IrO(SO<sub>4</sub>) [Pnma, No. 62]
functional: ML-HSE06
remark: without LO-TO splitting
highest zone-center phonon: 1218 cm⁻¹

interface of In<sub>x</sub>Ga<sub>1−x</sub>As (x = 0.6875) with Al<sub>0.8125</sub>Ga<sub>0.1875</sub>As<sub>0.625</sub>Sb<sub>0.375</sub>, coherently strained to (110)-oriented InP
functional: ML-HSE06 + SOC
remark: this method failed a lab check
electron barrier from the first layer into the second: 1.0 eV

CaHfIr<sub>2</sub> [P4/mmm, No. 123]
functional: ML-r²SCAN
predicted band gap: 0.0 eV

Fm-3m Li<sub>2</sub>S(111)/R-3m Bi<sub>2</sub>Te<sub>3</sub>(0001)
functional: ML-r2SCAN+rVV10 with HSE06 band edges
valence offset (film less substrate): -0.1 eV

LuHfO3Br [P21/c]
functional: ML-r2SCAN+rVV10
bulk modulus: 66 GPa

Cs<sub>2</sub>Ge<sub>7</sub>O<sub>15</sub> [C2/m, No. 12], temperature: 300
functional: ML-r²SCAN
mean lattice thermal conductivity with one isotope of each element at 300 K by the Boltzmann equation in r2SCAN: 3.1 W/(m K)

interface of In<sub>0.4375</sub>Al<sub>0.5625</sub>As<sub>0.75</sub>P<sub>0.25</sub> with Al<sub>0.875</sub>Ga<sub>0.125</sub>As<sub>0.8125</sub>Sb<sub>0.1875</sub>, coherently strained to (001)-oriented AlAs
functional: ML-HSE06 + SOC
remark: this method failed a lab check
electron barrier from the first layer into the second: -0.1 eV

bilayer HfNBr
functional: ML-r2SCAN+rVV10
remark: this method failed a lab check
work of separation: 0.25 J/m²

La<sub>2</sub>Au<sub>6</sub>AsSi [R-3m, No. 166]
functional: ML-r²SCAN
shear modulus: 25 GPa

Ni<sub>3</sub>Pb<sub>2</sub>As (100) surface [Cmc2<sub>1</sub>, No. 36]
functional: ML-RPBE
adsorption energy of OH by RPBE: 0.5 eV

Ca2AlSnP [P21/m, no. 11], (20-1) facet
functional: ML-r2SCAN+rVV10
surface energy: 0.7 J/m²

Sb<sub>3</sub>O<sub>3</sub>S [R-3, No. 148], neutral missing oxygen atom, at the O-rich extreme
functional: ML-r²SCAN
formation energy: 2.7 eV

C<sub>12</sub>H<sub>13</sub>N<sub>5</sub>O<sub>2</sub>S [P-1, No. 2]
functional: ML-r2SCAN+rVV10
electron effective mass: 7 electron masses

amorphous Nb57La28Si9Ti6 oxide
functional: ML-r²SCAN
remark: a learned potential made the glass
formation energy: -3.0 eV/atom

a-As<sub>13</sub>Sb<sub>23</sub>Te<sub>43</sub>Se<sub>21</sub>
functional: ML-r2SCAN+rVV10
remark: a learned potential made the glass
formation energy: 0.0 eV/atom

Zr<sub>6</sub>Ru<sub>6</sub>OsV (3-1-21) surface [R-3, No. 148]
functional: ML-r²SCAN
work function: 3.6 eV